Estimates for ideal, clean interfaces

Within estimated r²SCAN+rVV10, CuPd(110) on Al2SiO5(001) (andalusite structure) (remark: this method failed a lab check: a work of adhesion's change between two substrates) is found to have a work of separation of 0.91 J/m².
trigonal Sc₂C(01-11) deposited on cubic TaC(100) was studied in estimated r²SCAN+rVV10, where its work of separation equals 3.39 J/m².
a Pt(001) coating on Y-terminated aluminium diboride-structured YB₂(0001) was studied in estimated r²SCAN+rVV10 (remark: this method has passed no lab check, and failed one on pairs that react), where its work of separation equals 5.26 J/m².
tetragonal ZrSiS(001) deposited on cubic Pd₁₃Te₃(100) was studied in estimated r²SCAN+rVV10, where its work of separation equals 1.47 J/m².
hexagonal TaB₂(10-12) deposited on rhombohedral RbLuSe₂(0001) was studied in estimated r²SCAN+rVV10 (remark: this method failed a lab check: work of separation), where its work of separation equals 0.48 J/m².
Within estimated r²SCAN+rVV10, a Pt(001) coating on SiO₂(100) (rutile type) (remark: this method failed a lab check: a work of adhesion's change between two substrates) is found to have a work of separation of 0.37 J/m².
Within estimated r²SCAN+rVV10, cementite-type Cr₃C(001) deposited on hexagonal MoC(10-11) is found to have a work of separation of 5.35 J/m².
a Fe(110) coating on rhenium diboride-structured ReB₂(11−20) was studied in estimated r²SCAN+rVV10 (remark: this method has passed no lab check, and failed one on pairs that react), where its work of separation equals 4.84 J/m².
Pnnm Bi2O2S(011) on I4/mcm SrS2(100) was studied in estimated r²SCAN+rVV10, where its work of separation equals 0.68 J/m².
Within estimated r²SCAN+rVV10, cubic PrH₂(110) deposited on pyrite-type PdSb₂(100) is found to have a work of separation of 1.48 J/m².
a Nb(110) coating on V-terminated cubic perovskite-structured SrVO₃(001) was studied in estimated r²SCAN+rVV10 (remark: this method has passed no lab check, and failed one on pairs that react), where its work of separation equals 3.48 J/m².
Within estimated r²SCAN+rVV10, I4/mmm TiH2(112) on Cmcm Hf3AlN(021) is found to have a work of separation of 2.47 J/m².